Estimates for ideal, clean interfaces

P63/mcm Zr5Al3C(10-10) on Pnma CaSnO3(001); ML-predicted r2SCAN+rVV10 (remark: this method failed a lab check: work of separation); W$_{sep}$ 3.66 J m⁻²
cubic SrTl(110)/cubic Mg$_2$GeO$_4$(110) interface; ML-predicted r2SCAN+rVV10 (remark: this method failed a lab check: work of separation); W$_{sep}$ 2 J m⁻²
rhombohedral B$_{13}$C$_2$(0001)/tetragonal Sn(101) interface; ML-predicted r2SCAN+rVV10; W$_{sep}$ 1.88 J m⁻²
cubic Pt(100)/cubic Co$_2$MnSi(111) interface; ML-predicted r2SCAN+rVV10; W$_{sep}$ 5.04 J m⁻²